Surrogate-model predictions

Calculations on the V_Hf-V_Hf complex in monoclinic hafnium oxide (P21/c, monoclinic) with ML-hybrid DFT (HSE06) yield a pairing energy (energy released on pairing) for (V_Hf–V_Hf)[−4] formed from V_Hf[−2] + V_Hf[−2] of 1.39 eV.
Calculations on the Cu_i-La_Al complex in theta-alumina with surrogate hybrid DFT (HSE06) yield a pairing energy (energy released on pairing) for (La_Al–Cu_i)[+3] formed from La_Al[+1] + Cu_i[+2] of 0.05 eV.